Surrogate-model predictions

cubic NdMg2(110) with a cubic PrMg2(110) overlayer
functional: ML-r2SCAN+rVV10
separation work: 2.2 J/m²

hexagonal AlB2(0001) with a cubic Pt(111) overlayer
functional: ML-r2SCAN+rVV10
separation work: 5.58 J/m²

orthorhombic Cu3AsS4(110) with an orthorhombic Li3PO4(100) overlayer
functional: ML-r2SCAN+rVV10
separation work: 0.28 J/m²

R-3c Al2O3(01-12) on I41/a BaAu2O4(110)
functional: ML-r2SCAN+rVV10
separation work: 1.35 J/m²

cubic KBr(100) with a tetragonal Mo2N(001) overlayer
functional: ML-r2SCAN+rVV10
remark: this method failed a lab check: work of separation
separation work: 0.43 J/m²

F-43m GaAs(110) on Pnma CaTiO3(001)
functional: ML-r2SCAN+rVV10
separation work: 1.13 J/m²

cubic Ni(111) with an orthorhombic FeAl3Si2(110) overlayer
functional: ML-r2SCAN+rVV10
separation work: 4.11 J/m²

orthorhombic HfGe2(010) with a hexagonal PtSn(10-10) overlayer
functional: ML-r2SCAN+rVV10
separation work: 1.91 J/m²

hexagonal InGaO3(11-20) with a cubic TiCoSb(110) overlayer
functional: ML-r2SCAN+rVV10
separation work: 2.28 J/m²

cubic ThO2(111) with a rhombohedral Sr2NBr(0001) overlayer
functional: ML-r2SCAN+rVV10
separation work: 0.34 J/m²

rhombohedral SnSb2Te4(0001) with an orthorhombic NiSi(111) overlayer
functional: ML-r2SCAN+rVV10
remark: this method failed a lab check: work of separation
separation work: 1.17 J/m²

Pm-3n Mo3Ge(110) on P3121 GaPO4(10-12)
functional: ML-r2SCAN+rVV10
remark: this method failed a lab check: work of separation
separation work: 2.57 J/m²

P6/mmm YGa2(0001) on Fm-3m PbSe(111)
functional: ML-r2SCAN+rVV10
remark: this method failed a lab check: work of separation
separation work: 2.15 J/m²

P6/mmm SrPd5(10-10) on P-3c1 Mg4Ta2O9(0001)
functional: ML-r2SCAN+rVV10
remark: this method failed a lab check: work of separation
separation work: 1.01 J/m²

orthorhombic Sr3SiO(010) with a cubic TiRu(100) overlayer
functional: ML-r2SCAN+rVV10
remark: this method failed a lab check: work of separation
separation work: 1.46 J/m²

Fm-3m Rb2Se(110) on P21/c LaTaO4(100)
functional: ML-r2SCAN+rVV10
separation work: 0.94 J/m²